Estimated by a model fitted to DFT

Ni3Se2(01-12) deposited on Ba2ZnN2(110) by ML-predicted r2SCAN+rVV10 (remark: this method failed a lab check: work of separation) => work of separation W_sep 0.67 J/m^2
Fd-3m LaNi2(110) on P63/mmc Ti2GaN(0001) by ML-predicted r2SCAN+rVV10 => work of separation W_sep 3.79 J/m^2
F-43m SiGe(110) on Pnma Bi2S3(100) by ML-predicted r2SCAN+rVV10 => work of separation W_sep 1.08 J/m^2
V8N(100) deposited on BaF2(110) by ML-predicted r2SCAN+rVV10 (remark: this method failed a lab check: work of separation) => work of separation W_sep 1.15 J/m^2
TiN(001) coating on YF3(001) by ML-predicted r2SCAN+rVV10 (remark: this method failed a lab check: a work of adhesion's change between two substrates) => work of separation W_sep 1.02 J/m^2
Pd7Se2(001) deposited on IrGe(001) by ML-predicted r2SCAN+rVV10 => work of separation W_sep 2.79 J/m^2
BaAgP(10-12) deposited on As2Se3(010) by ML-predicted r2SCAN+rVV10 => work of separation W_sep 0.9 J/m^2
Pm-3m ScPt(111) on Fm-3m Al(100) by ML-predicted r2SCAN+rVV10 => work of separation W_sep 3.06 J/m^2
R-3c Ga2O3(01-12) on Pnma Sr2Ge(100) by ML-predicted r2SCAN+rVV10 => work of separation W_sep 1.44 J/m^2
TiAl(110) deposited on SrP(10-10) by ML-predicted r2SCAN+rVV10 (remark: this method failed a lab check: work of separation) => work of separation W_sep 1.75 J/m^2
MgPd(110) deposited on InGaSb2(100) [zincblende (110)] by ML-predicted r2SCAN+rVV10 (remark: this method failed a lab check: work of separation) => work of separation W_sep 1.46 J/m^2
InTe(110) deposited on Hf5Te4(100) by ML-predicted r2SCAN+rVV10 => work of separation W_sep 0.83 J/m^2
I4/mcm Ir3Si(101) on P-6m2 MoC(10-10) by ML-predicted r2SCAN+rVV10 => work of separation W_sep 4.32 J/m^2
ZnTe(110) deposited on SrO(100) by ML-predicted r2SCAN+rVV10 => work of separation W_sep 0.37 J/m^2
Mg2V2O7(010) deposited on KSnAs(10-10) by ML-predicted r2SCAN+rVV10 => work of separation W_sep 0.65 J/m^2
Mo2GaC(0001) deposited on HoHg(111) by ML-predicted r2SCAN+rVV10 => work of separation W_sep 3.46 J/m^2
AlAs(110) deposited on CdSiAs2(110) by ML-predicted r2SCAN+rVV10 => work of separation W_sep 1.66 J/m^2
tetragonal MoO2(001) deposited on KF(100) by ML-predicted r2SCAN+rVV10 (remark: this method failed a lab check: work of separation) => work of separation W_sep 0.72 J/m^2
SnO2(100) deposited on HfSe3(001) by ML-predicted r2SCAN+rVV10 => work of separation W_sep 0.28 J/m^2
P-6m2 WN(0001) on R-3 MgPdF6(0001) by ML-predicted r2SCAN+rVV10 (remark: this method failed a lab check: work of separation) => work of separation W_sep 4.66 J/m^2
P4/nmm TaMoN(001) on Fm-3m CsF(100) by ML-predicted r2SCAN+rVV10 (remark: this method failed a lab check: work of separation) => work of separation W_sep 0.93 J/m^2
rock-salt NbN(100) deposited on VN(100) by ML-predicted r2SCAN+rVV10 => work of separation W_sep 1.97 J/m^2
BaAg5(11-21) deposited on Ta(100) by ML-predicted r2SCAN+rVV10 => work of separation W_sep 2.59 J/m^2
NbAs2(20-1) deposited on V3Sb(110) by ML-predicted r2SCAN+rVV10 => work of separation W_sep 4.11 J/m^2